# Output of a DFT surrogate for possibly hypothetical materials (not simulated directly)

compound & method & remark & result \\
\hline
In0.8125Al0.1875As/Zn0.875Mg0.125Se0.625Te0.375 on InP(110) & ML-HSE06 + SOC & this method failed a lab check & VBM of In$_{0.8125}$Al$_{0.1875}$As relative to Zn$_{0.875}$Mg$_{0.125}$Se$_{0.625}$Te$_{0.375}$ 0.6 eV \\
Si0.09375Ge0.90625/Si0.625Ge0.375 on Ge(001) & ML-HSE06 + SOC & this method failed a lab check & VBM of Si$_{0.09375}$Ge$_{0.90625}$ relative to Si$_{0.625}$Ge$_{0.375}$ 0.3 eV \\
GaAs$_{0.0625}$Sb$_{0.9375}$–In$_{0.5625}$Al$_{0.25}$Ga$_{0.1875}$As heterointerface, strained to InP (001) & ML-HSE06 + SOC & this method failed a lab check & VBM of GaAs$_{0.0625}$Sb$_{0.9375}$ relative to In$_{0.5625}$Al$_{0.25}$Ga$_{0.1875}$As 0.9 eV \\
In0.875Ga0.125As0.75Sb0.25/In0.25Al0.5625Ga0.1875As0.5625Sb0.4375 on InP(110) & ML-HSE06 + SOC & this method failed a lab check & VBM of In$_{0.875}$Ga$_{0.125}$As$_{0.75}$Sb$_{0.25}$ relative to In$_{0.25}$Al$_{0.5625}$Ga$_{0.1875}$As$_{0.5625}$Sb$_{0.4375}$ 0.3 eV \\
CdS/Al0.25Ga0.75As0.4375Sb0.5625 on InP(110) & ML-HSE06 + SOC & this method failed a lab check & VBM of CdS relative to Al$_{0.25}$Ga$_{0.75}$As$_{0.4375}$Sb$_{0.5625}$ -1.8 eV \\
AlAs$_{0.875}$P$_{0.125}$–Hg$_{0.125}$Zn$_{0.875}$Se heterointerface, strained to GaAs (110) & ML-HSE06 + SOC & this method failed a lab check & VBM of AlAs$_{0.875}$P$_{0.125}$ relative to Hg$_{0.125}$Zn$_{0.875}$Se 0.3 eV \\
In$_{0.5625}$Al$_{0.4375}$As$_{0.875}$Sb$_{0.125}$–GaSb heterointerface, strained to GaAs (001) & ML-HSE06 + SOC & this method failed a lab check & VBM of In$_{0.5625}$Al$_{0.4375}$As$_{0.875}$Sb$_{0.125}$ relative to GaSb -0.9 eV \\
MgS/Zn0.4375Mg0.5625S0.9375Te0.0625 on InP(001) & ML-HSE06 + SOC & this method failed a lab check & VBM of MgS relative to Zn$_{0.4375}$Mg$_{0.5625}$S$_{0.9375}$Te$_{0.0625}$ -1.1 eV \\
Al$_{0.9375}$Ga$_{0.0625}$As$_{0.5}$P$_{0.5}$–In$_{0.5}$Ga$_{0.5}$As$_{0.25}$P$_{0.75}$ heterointerface, strained to Ge (110) & ML-HSE06 + SOC & this method failed a lab check & VBM of Al$_{0.9375}$Ga$_{0.0625}$As$_{0.5}$P$_{0.5}$ relative to In$_{0.5}$Ga$_{0.5}$As$_{0.25}$P$_{0.75}$ -0.4 eV \\
InAs$_{0.4375}$P$_{0.5625}$–AlAs heterointerface, strained to GaAs (001) & ML-HSE06 + SOC & this method failed a lab check & VBM of InAs$_{0.4375}$P$_{0.5625}$ relative to AlAs 0.6 eV \\
InAs–AlAs$_{0.0625}$Sb$_{0.9375}$ heterointerface, strained to InP (110) & ML-HSE06 + SOC & this method failed a lab check & VBM of InAs relative to AlAs$_{0.0625}$Sb$_{0.9375}$ -0.3 eV \\
In$_{0.25}$Al$_{0.75}$Sb–Al$_{0.9375}$Ga$_{0.0625}$Sb heterointerface, strained to In$_{0.6875}$Ga$_{0.3125}$Sb (001) & ML-HSE06 + SOC & this method failed a lab check & VBM of In$_{0.25}$Al$_{0.75}$Sb relative to Al$_{0.9375}$Ga$_{0.0625}$Sb 0.0 eV \\